Surrogate-model predictions

cubic Ir(100)/tetragonal Ta<sub>3</sub>B<sub>2</sub>(110) stack by ML-estimated r2SCAN+rVV10 => W<sub>sep</sub> 6.86 J/m2
hexagonal LaCu<sub>2</sub>(0001)/cubic Mg<sub>2</sub>Si(111) stack by ML-estimated r2SCAN+rVV10 (remark: this method failed a lab check: work of separation) => W<sub>sep</sub> 1.97 J/m2